# Values estimated by a neural network for materials that may not exist (not simulated directly)

Compound & Symmetry & Case & Method & Remark & Electron affinity [eV] \\
\hline
(101̄0)-oriented BaRh₂O₆ surface & P3̄1m, trigonal & from the bulk band edges & ML-DFT-HSE06 & - & 4.42 \\
(001)-oriented RbNa₂TaSe₄ surface & I4̄2m, tetragonal & from the bulk band edges & ML-r²SCAN+rVV10 & - & 2.83 \\
(010)-oriented HfO₂ surface & Pbcn, orthorhombic & from the bulk band edges & ML-DFT-HSE06 & - & 2.15 \\
(001)-oriented kotoite-type Co₃(BO₃)₂ surface & - & from the bulk band edges & ML-r²SCAN+U & - & 2.57 \\
(001)-oriented Ba₃Fe₁₀C₆O₃₀ surface & P1, triclinic & from the bulk band edges & ML-DFT-HSE06 & - & 4.04 \\
(001)-oriented Be₂GeP₂ surface & P2₁/c, monoclinic & from the bulk band edges & ML-r²SCAN+rVV10 & - & 4.29 \\
Mg2ZnGe2OS6 & P-421m & (001) surface, from the bulk band edges & ML-DFT-r2SCAN & - & 4.23 \\
(001)-oriented Mn(SO₃)₂ surface & P2₁/c, monoclinic & from the bulk band edges & ML-DFT-HSE06 & - & 6.30 \\
(110)-oriented NaEuPS₄ surface & Ama2, orthorhombic & from the bulk band edges & ML-DFT-HSE06 & - & 3.11 \\
In2S3 & Imm2 & (010) surface, from the bulk band edges & ML-DFT-HSE06 & - & 4.80 \\
MgInAlTe4 & I-4 & (001) surface, from the bulk band edges & ML-DFT-HSE06 & - & 3.99 \\
AgGaOSe & I212121 & (110) surface, from the bulk band edges & ML-DFT-HSE06 & - & 4.86 \\
Ac3Si6N11 & P4bm & (112) surface, from the bulk band edges & ML-DFT-HSE06 & - & 0.51 \\
Na2PdO2 & Immm & (001) surface, from the bulk band edges & ML-DFT-HSE06 & - & 0.67 \\
(001)-oriented YMoN₃ surface & P2₁/m, monoclinic & from the bulk band edges & ML-DFT-HSE06 & - & 4.14 \\
Li2SbNbO6 & R3 & (10-10) surface, from the bulk band edges & ML-DFT-r2SCAN & - & 4.66 \\
Sc4Zr3O12 & P1 & (1-11) surface, from the bulk band edges & ML-DFT-r2SCAN & - & 2.08 \\
(101̄0)-oriented TiGeSb₂P₂Pd surface & P3̄, trigonal & from the bulk band edges & ML-DFT-r2SCAN & - & 4.38 \\
MgGeN2 & Pna21 & (210) surface, from the bulk band edges & ML-DFT-HSE06 & - & 2.20 \\
(010)-oriented Gd₂Bi₄O₉ surface & P1̄, triclinic & from the bulk band edges & ML-DFT-HSE06 & - & 1.83 \\
(110)-oriented Ag₂MgGeS₄ surface & I4̄, tetragonal & from the bulk band edges & ML-DFT-HSE06 & - & 4.46 \\
LuScS2Br2 & Pmm2 & (001) surface, from the bulk band edges & ML-DFT-HSE06 & - & 4.07 \\
Tl2UO6 & Pbam & (101) surface, from the bulk band edges & ML-DFT-r2SCAN & - & 5.30 \\
(111)-oriented Er₂Ge₂O₇ surface & C2/m, monoclinic & from the bulk band edges & ML-DFT-r2SCAN & 4f levels left out & 2.34 \\